Calculated results with some random noise added

TiN in Fm-3m, vanadium migration by the vacancy mechanism, rock-salt, on Ti's site, paired with a vacancy of Ti by approximate r2SCAN meta-GGA => barrier to long-range migration in three dimensions 3.51 eV